Read every value below as a machine-learned estimate of what the stated method would give, not as a calculation or measurement. Some random noise has been added.

The ML-predicted r2SCAN value of the interfacial dopant segregation energy for Zn at an interstitial site at the boundary between SiGe(001) and a film of Al (remark: an idealized interface) is -2.22 eV.
Using ML-predicted r2SCAN, we find that the bulk-to-interface transfer energy (dopant energy at the best interface site minus that in the semiconductor) for an interface between amorphous Sc0.9Hf0.1O1.55 and Si(001) containing Se on the Si sublattice (remark: an idealized interface; a learned potential made the glass) is about -1.28 eV.
The short answer is that the ML-predicted r2SCAN segregation energy (final minus initial energy as the dopant leaves the semiconductor interior for the best interface site) for a single H interstitial in the interfacial region of Al (fcc)/Si(110) (remark: an idealized interface) is -1.2 eV.
ML-predicted r2SCAN puts the segregation energy (dopant energy at the best interface site minus that inside the semiconductor) for substitutional Zn at the interface of Hf2Si on Ge(001) (remark: an idealized interface) at -1.51 eV.
The ML-predicted r2SCAN bulk-to-interface segregation energy for B occupying one Si site at the plane of contact between Ti3Pt5 and Si(110) (remark: an idealized interface) is -0.73 eV.
In ML-predicted r2SCAN, the segregation energy per atom (most stable interface position minus a position inside the semiconductor) associated with a single Ru interstitial in the interfacial region of Cu/Si(110) (remark: an idealized interface) is -1.5 eV.
Using ML-predicted r2SCAN, we find that the interfacial segregation energy for Cu at an interstitial site located at the Ge(001)/Lu5Si3 (relaxed from COD 7222809) boundary (remark: an idealized interface) is -1.8 eV.
